We used a machine-learned model to estimate what the named method would give for every value below; these are not calculations or measurements. Some random noise has been added.

Density functional theory with ML-estimated r2SCAN puts the best-site segregation energy (interface minus semiconductor interior) for a single W interstitial where Sr5Ge3 meets SiGe(001) (remark: an idealized interface) at about -1.1 eV.
The ML-estimated r2SCAN functional places the work of separation after relaxation for a film of Pd(001) on fluorite-structured PbF2(111) with an amount of B equivalent to 1.00 ML at the interface (remark: not checked against measurements) at about 0.5 J m⁻².
[ML-estimated r2SCAN] The work of adhesion (energy per area to part the interface into relaxed surfaces, leaving the impurity where the energy is lower) for the CuPd(110)/X1 oxyorthosilicate-structured La2SiO5(-101) boundary decorated with 1.2e15 Cl atoms per square centimetre (remark: not checked against measurements) is 0.6 J m⁻².
ML-estimated r2SCAN+rVV10 film-substrate work of separation (including relaxation, with the impurity remaining on the surface where it is more stable) for Mg(0001) in contact with β-YF3-structured YF3(010) across an interface containing 12.7 atoms/nm² of Cl (remark: this method failed a lab check: a work of adhesion's change between two substrates): about 0.50 J m⁻².
Applied to a film of V(110) on Hf-terminated orthorhombic perovskite-structured SrHfO3(101) with 5.3e14 C atoms per square centimetre at the interface (remark: this method failed a lab check: a work of adhesion's change between two substrates), ML-estimated r2SCAN+rVV10 gives the relaxed adhesion energy (work per area to split the interface, minimized over which surface keeps the impurity) as about 1.7 J m⁻².
[ML-estimated r2SCAN] The bulk-to-interface segregation energy for NbAu2 on Si(111) with Se on a host lattice site at the interface (remark: an idealized interface) is -1.37 eV.
The ML-estimated HSE06 data give the neutral-state binding energy for the 1NN complex of one N atom adsorbed on the sheet with an added Sc atom on top of the layer in monolayer WS2 as 4.8 eV.
The ML-estimated HSE06 value of the complex binding energy (neutral pair from neutral constituents, > 0 is attractive) for the complex formed by a gallium dopant on a scandium site and a manganese dopant on a scandium site (Ga_Sc–Mn_Sc) in cubic O3Sc2 (Ia-3, cubic) is 0.7 eV.
The value we adopt for the ML-estimated HSE06 vacancy-dopant cluster binding energy (amount by which the neutral cluster lies below all its isolated neutral parts) of a vacancy whose nearest neighbours include one Se and three Al in Si (silicon) is 6.2 eV.
Next is an Y_Ge-Auᵢ pair in diamond-cubic germanium, where ML-estimated HSE06 puts the binding energy of the complex for neutral pair from neutral constituents (isolated defects minus complex) at about 2.41 eV.
The ML-estimated r2SCAN number for the segregation energy (negative when the best interface site is more stable than a site inside the semiconductor) of C substituting for Si at the SiGe(001) face beneath a layer of Be (remark: an idealized interface) is -0.5 eV.
For reference, the ML-estimated HSE06 binding energy for neutral defects (> 0 is attractive) for a vacancy of O next to In on Ce's site in ceria (CeO2) (Fm-3m) is 1.2 eV.
The ML-estimated HSE06 number for the binding energy (positive if they attract) (between neutral defects) of Te on O's site next to interstitial Ag in cubic Sc2O3 (Ia-3) is 0.5 eV.
